Read every value below as a machine-learned estimate of what the stated method would give, not as a calculation or measurement. Some random noise has been added.

Density functional theory with ML-estimated r2SCAN puts the segregation energy (energy change on moving the dopant from inside the semiconductor to its most stable interface site) for the N_i defect placed at the W (bcc)-on-SiGe (110) interface (remark: an idealized interface) at -1.6 eV.
For reference, the ML-estimated HSE06 pairing energy for neutral defects (positive means attraction) for Pd_i–Ru_i in ZnTe is 0.6 eV.
Turning to the interface between Cu (111) and NiGe (111) containing silicon at 0.60 monolayer coverage (remark: this method has passed no lab check, and failed one on pairs that react), the ML-estimated r2SCAN+rVV10 relaxed work of separation amounts to about 2.1 J m⁻².
At the ML-estimated HSE06 level, the binding energy of the complex for neutral defects (> 0 is attractive) for a defect pair of interstitial chromium and a substitutional phosphorus impurity at the oxygen site in rutile SnO2 (P4_2/mnm) is 2.67 eV.
Using ML-estimated r2SCAN, we find that the relaxed adhesion energy (work per area to split the interface, minimized over which surface keeps the impurity) for the Bi (0001)/Mo2N (100) boundary decorated with 6.0 atoms of nitrogen per square nanometre (remark: not checked against measurements) is 0.3 J m⁻².
In ML-estimated r2SCAN, the best-site segregation energy associated with boron at a site normally held by Ge where Ni2Si meets Ge (110) (remark: an idealized interface) is -0.7 eV.
